Estimates, from a fitted model

Typical ML-estimated highest phonon frequency of Er1 I1 Te1: 170 cm⁻¹

Typical ML-estimated highest phonon frequency of La2NiIr0.07Ti0.93O6 (P21/c): 700 cm⁻¹

Typical ML-estimated highest phonon frequency of AgF4: 620 cm⁻¹